Surrogate-model predictions

{"formula": "LaZn(110)/Ir₃Si(110)", "xc": "ML-predicted r2SCAN+rVV10", "work of separation [J/m²]": 4.21}
{"formula": "R-3m BaGeF6(10-10) on P2/c InTaO4(010)", "xc": "ML-predicted r2SCAN+rVV10", "work of separation [J/m²]": 0.58}
{"formula": "WC(101̄1)/Li₂Se(111)", "xc": "ML-predicted r2SCAN+rVV10", "remark": "this method failed a lab check: work of separation", "work of separation [J/m²]": 1.34}
{"formula": "Fe(110) on In2O3(11−20) (corundum structure)", "xc": "ML-predicted r2SCAN+rVV10", "remark": "this method failed a lab check: a work of adhesion's change between two substrates", "work of separation [J/m²]": 2.47}
{"formula": "TiAl(101)/Cu₂SiS₃(010)", "xc": "ML-predicted r2SCAN+rVV10", "remark": "this method failed a lab check: work of separation", "work of separation [J/m²]": 2.1}
{"formula": "Pm-3m ZrIr3(111) on P-3m1 SrZn2As2(0001)", "xc": "ML-predicted r2SCAN+rVV10", "remark": "this method failed a lab check: work of separation", "work of separation [J/m²]": 2.34}
{"formula": "Mo₂N(101)/Cr₃Si(100)", "xc": "ML-predicted r2SCAN+rVV10", "work of separation [J/m²]": 5.33}
{"formula": "P63/mmc Sr(0001) on P63/mcm Y5Si3(0001)", "xc": "ML-predicted r2SCAN+rVV10", "work of separation [J/m²]": 1.31}